Estimates only: a machine-learned model predicted what each named method would give, and no value below is a calculation or measurement. Some random noise has been added.

ML-estimated HSE06 predicts the total cluster binding energy for a vacant site bordered by one Al and two Se in substitutional positions in silicon (remark: all defects neutral) to be 6.6 eV.
The interface segregation energy that ML-estimated r2SCAN assigns to P substituting for Si at the buried interface of Ga-covered Si(111) (remark: an idealized interface) is -0.8 eV.
The ML-estimated HSE06 value of the defect-defect binding energy for a single P atom replacing Si in the first coordination shell of Fe on the Ge sublattice in SiGe (remark: all defects neutral) is about 1.56 eV.
For reference, the ML-estimated HSE06 pair dissociation energy (energy needed to split the neutral pair into isolated neutral defects) for the Pt_i defect next to Se substituting for Ge in Ge is 0.7 eV.
ML-estimated r2SCAN interfacial work of separation (both surfaces relaxed, impurity retained by the one that binds it more strongly) for Rh(001) in contact with ZnGa2O4(001) (spinel structure) across an interface containing Cl at 0.60 monolayer coverage (remark: not checked against measurements): about 0.4 J/m2.
